Surrogate-model predictions for known or invented materials (not simulated directly):

Crystal	Symmetry	Case	Method	Workfunction [eV]
Y2MnH2	Cmcm	(112) slab	ML-DFT (r2SCAN)	3.0
Hf5Ru2	Cmce	(001) slab	ML-DFT (r2SCAN)	3.8
BaRu21	P-62m	(10-10) slab	ML-DFT (r2SCAN)	3.5
Nb3Co	Pm-3n	(111) slab	ML-DFT (r2SCAN)	3.7
MgCd2	P6/mmm	(11-20) slab	ML-DFT (r2SCAN)	4.1
Zr4Ga2Se	P4/mmm	(110) slab	ML-DFT (r2SCAN)	3.7
HfZr5C6	C2/m	(20-1) slab	ML-DFT (r2SCAN)	3.7
SrPdBi2	P4/nmm	(101) slab	ML-r2SCAN+rVV10	4.2
NbCuSi	Fdd2	(010) surface	ML-DFT (r2SCAN)	4.4
YCu2CO3	P3	(10-10) slab	ML-DFT (r2SCAN)	4.3
CoIrSn	Pm	(11-2) surface	ML-DFT (r2SCAN)	4.6
Ta6BaCu3	P4/mmm	(111) slab	ML-DFT (r2SCAN)	3.3